According to ML-DFT-r2SCAN, Ag6HgAl [P4/mmm] has an ε″ (interband, 5 eV) of 3.57.